crystal	symmetry	theory	non-SOC r2SCAN band gap [eV]
BaBr3Rb	P-1, #2	ML-r²SCAN	5.01
FInO3Te	P2_1/m, #11	ML-r²SCAN	3.64
Ga2MgSe4	I-42m, #121	ML-r²SCAN	1.70
BeNa2S4Si	I-4, #82	ML-r²SCAN	4.13
Ba6Sb2Te3	R-3c, #167	ML-r²SCAN	1.32
Br3Cl3I3Pt2S3Zr2	P-1, #2	ML-r²SCAN	0.88
Pt3Se3SO2	R-3m	ML-r²SCAN	0.59
AlFS2Sr	P4/nmm, #129	ML-r²SCAN	2.12
Pb4Po3Br2	C2/m	ML-r²SCAN	0.78
Ag2Hf(VO4)2	Pmc21	ML-r²SCAN	2.39
InBr2	Pnna	ML-r²SCAN	2.37
AlCuHg2Te4	Pmn2_1, #31	ML-r²SCAN	0.48
C10H8CdCl2I2N2	P2_1/c, #14	ML-r²SCAN	3.14
GdIn(AsO4)2	I-4	ML-r²SCAN	2.89
MnBe7Sn8Sb16	I-4	ML-r²SCAN	0.30
B4Li4Lu4O20SeW	P2_1/c, #14	ML-r²SCAN	3.47
CuPd2Rb2S4	Fmmm, #69	ML-r²SCAN	0.69
Mg4N4Si	P2_1/c, #14	ML-r²SCAN	2.46
C18H14Br4N2O6	P-1, #2	ML-r²SCAN	2.31
CdS2	C2/c, #15	ML-r²SCAN	1.51
CsF12FrIn2Mg2	Imma, #74	ML-r²SCAN	5.69
Zn2HfO4	C2/m	ML-r²SCAN	3.24
K2RbBe2F7	P-421m	ML-r²SCAN	7.98
LiNbO3	R-3c, #167	ML-r²SCAN	2.96